Properties predicted by machine learning for known or invented materials

crystal & symmetry & system & theory & remark & result \\
\hline
Ca$_2$Cu$_3$Cd$_4$ & No. 69 & - & ML-r2SCAN meta-GGA & - & plasma frequency 5.3 eV \\
BaYCo$_4$P$_4$ & No. 123 & - & ML-r2SCAN meta-GGA & - & mean linear thermal expansion at 300 K 11 ppm/K \\
(1 1 0)-oriented W$_3$PdPtC surface & No. 198 & - & ML-r2SCAN meta-GGA & - & work function 4.6 eV \\
KSbClF$_3$ & No. 2 & missing F atom & ML-HSE06 hybrid DFT & further charges may be stable & transition level above valence band (0/-1) 3.5 eV \\
CoSbP & No. 61 & P-site S & ML-HSE06 hybrid DFT & further charges may be stable & transition level above valence band (+1/0) 0.5 eV \\
Fm-3m Rb2Te(111) on P21/c La2SiO5(10-1) & - & - & ML-r²SCAN+rVV10 with HSE06 band edges & - & valence offset (film less substrate) 2.2 eV \\
ZnBiO(BO$_3$) & No. 62 & (1 0 1) facet & ML-r²SCAN+rVV10 & - & ionization potential 5.9 eV \\
PdTi2O5 & Fmmm & - & ML-r²SCANh & - & static dielectric constant 25 \\